Rough figures, taken from calculations and perturbed at random

[approximate DFT-HSE06] β-Si3N4 (P63/m), vacancy of Si next to interstitial O (remark: the host may rearrange around v_Si–O_i(-5); v_Si–O_i(-5) may not be converged; the host may rearrange around v_Si–O_i(-6); v_Si–O_i(-6) may not be converged; v_Si–O_i can rearrange into a lower defect): transition level below conduction band (-5/-6) = 1.93 eV
[approximate DFT-HSE06] monoclinic HfO2, Lu at the Hf position complexed with a Cu interstitial: transition level below conduction band (+1/0) = 3.39 eV
[approximate DFT-HSE06] beta-Ga2O3 (C2/m), Be on Ga's site next to N on O's site (remark: Be_Ga–N_O(+6) has rearranged away from the named sites; the host may rearrange around Be_Ga–N_O(+6); Be_Ga–N_O(+6) may not be converged; Be_Ga–N_O(+4) has rearranged away from the named sites; Be_Ga–N_O(+4) may not be converged; the host may rearrange around Be_Ga–N_O(+4)): transition level below conduction band (+6/+4) = 3.6 eV
[approximate DFT-HSE06] GaN, C at the Ga position complexed with C at the Ga position: binding energy (positive if they attract) (C_Ga(+1) + C_Ga(+1) + 2 e⁻ → C_Ga–C_Ga(0)) = 2.06 eV
[approximate DFT-HSE06] AlN, Hf at the Al position complexed with an Al vacancy (remark: v_Al can rearrange into a lower defect): binding energy (positive if they attract) (Fermi level at the conduction band's bottom) = 1.32 eV
[approximate DFT-HSE06] monoclinic ZrO2, N at the O position complexed with Si at the Zr position (remark: the host may rearrange around N_O(+3)): binding energy (positive if they attract) (N_O(+3) + Si_Zr(0) → N_O–Si_Zr(+3)) = 2.68 eV
[approximate DFT-HSE06] hexagonal La2O3 (P-3m1), Ge at the La position complexed with N at the O position (remark: Ge_La–N_O(+8) may not be converged; Ge_La–N_O(+6) may not be converged): transition level above valence band (+8/+6) = 0.61 eV
[approximate DFT-HSE06] cuprite (Cu2O), Cl at the O position complexed with Mg at the Cu position (remark: Cl_O–Mg_Cu can rearrange into a lower defect; the host may rearrange around Cl_O(-1)): binding energy (positive if they attract) (Cl_O(-1) + Mg_Cu(0) → Cl_O–Mg_Cu(-1)) = 1.04 eV
[approximate DFT-HSE06] α-quartz SiO2, C at the O position complexed with a K interstitial (remark: C_O–K_i(+3) may not be converged; C_O–K_i(+2) may not be converged; the host may rearrange around C_O–K_i(+3)): transition level above valence band (+3/+2) = 1.07 eV
[approximate DFT-HSE06] 2H-WS2, Mo at the W position complexed with a H interstitial: binding energy (positive if they attract) (Mo_W(0) + H_i(+1) → Mo_W–H_i(+1)) = -0.04 eV
[approximate DFT-HSE06] corundum (Al2O3), C at the Al position complexed with Zn at the Al position: transition level above valence band (+2/+1) = 1.1 eV
[approximate DFT-HSE06] ZnTe, N at the Te position complexed with a Zn vacancy (remark: N_Te–v_Zn can rearrange into a lower defect): transition level above valence band (-2/-3) = 1.48 eV
[approximate DFT-HSE06] cubic Sc2O3 (Ia-3), Zr on Sc's site next to Zr on Sc's site: transition level above valence band (+2/0) = 4.83 eV
[approximate DFT-HSE06] GaAs, interstitial N (N_i) diffusion, 1- charge state: migration barrier (in all three dimensions) = 1.38 eV
[approximate DFT-HSE06] 4H-SiC, As at the Si position complexed with a N interstitial (remark: N_i can rearrange into a lower defect): binding energy (positive if they attract) (As_Si(+1) + N_i(+1) → As_Si–N_i(+2)) = -0.9 eV
[approximate DFT-r2SCAN] GaP, V_Ga-mediated Be_Ga diffusion, 4- charge state (remark: The guest and the vacancy have formal charges of one sign, so they may repel, and be kept together only by the definition): migration barrier (in all three dimensions) = 2.61 eV